| Compound | Method | Density [g/cm³] |
|---|---|---|
| a-Te-Ge-Se-Si-As (22 at.% Ge, 13 at.% Se, 10 at.% Si and 5 at.% As, balance Te) | an ML model of a learned potential | 4.76 |
| a-Te-S-As-Si (40 at.% S, 13 at.% As and 4 at.% Si, balance Te) | an ML model of a learned potential | 4.23 |
| a-Te-S-Ga-Ge (39 at.% S, 12 at.% Ga and 8 at.% Ge, balance Te) | an ML model of a learned potential | 4.35 |
| amorphous silicon lanthanum tantalum oxide (Si₀.₆₆La₀.₂₁Ta₀.₁₃O₁.₉₆) | an ML model of a learned potential | 3.78 |
| a-Te-Sb (22 at.% Sb, balance Te) | an ML model of a learned potential | 6.09 |
| a-As-Te-Si-Ge (31 at.% Te, 16 at.% Si and 13 at.% Ge, balance As) | an ML model of a learned potential | 4.66 |
| amorphous As32Si6Te62 | an ML model of a learned potential | 5.25 |
| a-SiMgScON (23.6 at.% Si, 14.1 at.% Mg, 3.7 at.% Sc, 42.2 at.% O and 16.4 at.% N) | an ML model of a learned potential | 2.82 |
| a-S-Si-Sb-Te (37 at.% Si, 9 at.% Sb and 8 at.% Te, balance S) | an ML model of a learned potential | 2.43 |
| a-Te-Ge-Si (22 at.% Ge and 22 at.% Si, balance Te) | an ML model of a learned potential | 4.65 |
| amorphous As80Sc20 oxynitride with 22% N | an ML model of a learned potential | 4.01 |
| amorphous Se75Sr20Ti5 oxide | an ML model of a learned potential | 3.85 |
| amorphous Se67La30Sr3 oxide | an ML model of a learned potential | 4.34 |
| amorphous Y55Si33Sc12 oxynitride with 23% N | an ML model of a learned potential | 4.34 |
| amorphous Ta48Si47Sc5 oxide | an ML model of a learned potential | 4.56 |
| amorphous Si81Al19 oxynitride with 40% N | an ML model of a learned potential | 2.70 |